# Machine-learning estimates for known or invented materials (not first-principles results)

compound	space group	functional	ordinary index n_o at 589 nm (E ⊥ c)
Li2Mg3Zr4F24	P-31m	ML-r2SCAN shifted to the HSE06 gap	1.46
K3Nb2Cl9	P63/m, hexagonal	ML-r2SCAN+U+rVV10 shifted to the HSE06 gap	1.86
FeScTeO6	P42nm, tetragonal	ML-r2SCAN shifted to the HSE06 gap	2.08
Na2HgO2	I4/mmm, tetragonal	ML-r2SCAN shifted to the HSE06 gap	1.81
RbLaO2	R-3m, rhombohedral	ML-r2SCAN shifted to the HSE06 gap	1.90
RbNa2BN2	I4/mmm, tetragonal	ML-r2SCAN shifted to the HSE06 gap	1.77
Sc6TeO12	R-3, rhombohedral	ML-r2SCAN shifted to the HSE06 gap	2.03
SrNpBr6	P3m1, trigonal	ML-r2SCAN+rVV10 shifted to the HSE06 gap	1.90
W3MoSe2O6	P-6m2	ML-r2SCAN+rVV10 shifted to the HSE06 gap	4.01
ZnF	I41/amd	ML-r2SCAN shifted to the HSE06 gap	2.08
Tc3Br8	P-3m1, trigonal	ML-r2SCAN+rVV10 shifted to the HSE06 gap	2.80
Bi2SnS4	R-3m, rhombohedral	ML-r2SCAN shifted to the HSE06 gap+SOC	4.52
CsCa2Bi2IO9	R3	ML-r2SCAN shifted to the HSE06 gap	2.09
Ca2CoO3	P-3m1, trigonal	ML-r2SCAN+U shifted to the HSE06 gap	1.97
FrRb2PdF5	P4/mbm, tetragonal	ML-r2SCAN shifted to the HSE06 gap	1.56
NiMg(CO3)2	R-3	ML-r2SCAN shifted to the HSE06 gap	1.81
CrIrBr6	P-31c, trigonal	ML-r2SCAN+U+rVV10 shifted to the HSE06 gap	2.59
CaRu2O6	P42/mnm, tetragonal	ML-r2SCAN shifted to the HSE06 gap	4.23
CuInSiS4	I-4, tetragonal	ML-r2SCAN+rVV10 shifted to the HSE06 gap	2.60
ScBi7Te4S8	R3m, rhombohedral	ML-r2SCAN shifted to the HSE06 gap	5.40
BaPd(BO3)2	R-3, rhombohedral	ML-r2SCAN shifted to the HSE06 gap	2.44
K3RbLa4Tl8Cl24	P63/m, hexagonal	ML-r2SCAN+rVV10 shifted to the HSE06 gap	1.91
Cs2MnCl4	I4/mmm	ML-r2SCAN+rVV10 shifted to the HSE06 gap	1.72